Machine-learning estimates, not calculations

Q: What does ML-predicted HSE06 give for phosphorus substituting for silicon next to a V_C vacancy in 4H-SiC (space group P63mc)?
A: The binding energy associated with P_Si(+1) + v_C(-1) → P_Si–v_C(0) is 1.98 eV.

Q: What does ML-predicted HSE06 give for an extra H atom between lattice sites and the H interstitial on neighbouring sites in rutile GeO2?
A: The binding energy (positive if they attract) (H_i(+1) + H_i(+1) → H_i–H_i(+2)) is -0.22 eV.

Task: estimate the ML-HSE06 result for interstitial H next to interstitial K in anatase (TiO2).
Answer: binding energy evaluated at the host's own trapped hole's level -0.04 eV

Task: estimate the estimated HSE06 result for a complex of Al on the Ge site and N in place of one Ge atom in zinc-blende SiGe (space group F-43m) (an ordered alloy).
Answer: association energy for Al_Ge(-1) + N_Ge(0) → Al_Ge–N_Ge(-1) 0.33 eV

Task: estimate the surrogate HSE06 result for the 1NN complex of In occupying one Sn site with one Na atom in an interstitial position in rutile SnO2.
Answer: binding energy (positive if they attract) (In_Sn(0) + Na_i(+1) → In_Sn–Na_i(+1)) 0.24 eV

Task: estimate the surrogate HSE06 result for the C-on-O substitution in the first coordination shell of B substituting for Hf in polar orthorhombic HfO2.
Answer: pair binding energy (B_Hf(-1) + C_O(+1) → B_Hf–C_O(0)) 2.61 eV

Q: What does ML-estimated HSE06 give for the first-neighbour pair formed by the C interstitial and Sr on the Ga sublattice in beta-Ga2O3 (space group C2/m)?
A: The binding energy (positive if they attract) (Fermi level at mid-gap) is 1.12 eV.

Q: What does estimated HSE06 give for a Be atom occupying a Si site paired with Sr on the Si site in beta-Si3N4 (space group P63/m)?
A: The binding energy (positive if they attract) (Be_Si(0) + Sr_Si(+1) → Be_Si–Sr_Si(+1)) is 2.41 eV.

Q: What does ML-predicted HSE06 give for Ti on W's site next to a vacancy of Se in 2H-WSe2 (space group P63/mmc)?
A: The E_B (neutral) is 0.38 eV.

Task: estimate the ML-HSE06 result for the F_O substitutional defect paired with substitutional B on the Zr site at nearest-neighbour distance in monoclinic ZrO2.
Answer: binding energy of the -2 complex 1.03 eV

Q: What does ML-predicted HSE06 give for Ti on O's site next to W on Ti's site in antiferrodistortive SrTiO3?
A: The binding energy (positive if they attract) (Ti_O(+1) + W_Ti(+2) → Ti_O–W_Ti(+3)) is 0.46 eV.

Q: What does estimated HSE06 give for Fe on Al's site next to interstitial Mn in wurtzite AlN?
A: The binding energy for E_F pinned at the conduction band's bottom is 0.83 eV.

Task: estimate the ML-predicted HSE06 result for an extra, interstitial cobalt atom beside a vacancy on the oxygen site in bixbyite In2O3 (space group Ia-3).
Answer: binding energy of the pair in charge state +1 0.37 eV

Task: estimate the ML-predicted HSE06 result for the nearest-neighbour configuration of an interstitial Be atom and a single K atom replacing Zr in zircon, ZrSiO4.
Answer: binding energy (positive if they attract) (between neutral defects) 9.55 eV

Q: What does surrogate HSE06 give for the Ca_Zr-Y_Hf complex in HfZrO4 (space group Pc) (an ordered alloy)?
A: The binding energy evaluated at mid-gap is -0.28 eV.

Task: estimate the ML-HSE06 result for an interstitial vanadium atom complexed with indium substituting for silicon in HfSiO4 (hafnium orthosilicate) (space group I41/amd).
Answer: binding energy (positive if they attract) (between neutral defects) 5.15 eV

Task: estimate the surrogate HSE06 result for interstitial Cl next to interstitial Li in diamond-cubic Ge (space group Fd-3m).
Answer: binding energy (positive if they attract) (Cl_i(0) + Li_i(+1) + e⁻ → Cl_i–Li_i(0)) 0.46 eV

Task: estimate the ML-predicted HSE06 result for the Sb_Al substitutional defect next to Zr substituting for Al in alpha-Al2O3 (space group R-3c).
Answer: binding energy of the neutral pair 1.06 eV

Task: estimate the estimated DFT-HSE06 result for a pair made of an interstitial vanadium atom and a substitutional bismuth atom in Si.
Answer: binding energy of the complex (Bi_{Si}× + vanadiumᵢ× → (Bi_{Si}-vanadiumᵢ)×, energy released on pairing) 0.55 eV

Q: What does ML-predicted HSE06 give for substitutional iron on the zinc sublattice paired with a Sr_In substitution in InGaZnO4 (space group P2/m) (an ordered alloy)?
A: The energy lowering upon pairing, Fe_Zn(+1) + Sr_In(-1) → Fe_Zn–Sr_In(0) is 0.42 eV.

Task: estimate the ML-HSE06 result for Te on As's site next to interstitial Ni in zinc-blende AlAs.
Answer: binding energy evaluated at the valence band's top -0.64 eV

Q: What does surrogate HSE06 give for a complex of substitutional N on the F sublattice and a P atom occupying a F site in CaF2 (space group Fm-3m)?
A: The binding energy of the pair in charge state +1 is 4.6 eV.

Q: What does ML-estimated HSE06 give for the Cl_O-Zn_i pair in wurtzite ZnO?
A: The binding energy (positive if they attract) (between neutral defects) is -0.62 eV.

Task: estimate the ML-estimated HSE06 result for a complex of an I atom occupying a C site and an extra, interstitial Li atom in diamond.
Answer: binding energy, neutral complex from neutral partners 3.63 eV